{"formula": "CaScAuSn", "sg": "F-43m", "xc": "ML-DFT-r2SCAN", "root mean square (RMS) electron velocity on the Fermi surface [×10⁵ m/s]": 5.3}